Estimated by a model fitted to DFT

When cubic Laves phase LuIr2(100) grown on hexagonal ZnO(10-10) is calculated with ML-r2SCAN+rVV10 (remark: this method failed a lab check: work of separation), the work of separation (WoS) is 2.92 J m-2.

We ran ML-r2SCAN+rVV10 on cubic SrPd2(100) grown on antifluorite Rh2P(100) and found that its work of separation (WoS) is 2.94 J m-2.

We ran ML-r2SCAN+rVV10 on the Tl(0001)–ZrO2(110) (polar orthorhombic hafnia structure) interface (remark: this method failed a lab check: a work of adhesion's change between two substrates) and found that its interfacial cleavage energy is 0.64 J m-2.

When cubic Pd3Sn(111) grown on cubic K2O(111) is calculated with ML-r2SCAN+rVV10 (remark: this method failed a lab check: work of separation), the work of separation (WoS) is 0.59 J m-2.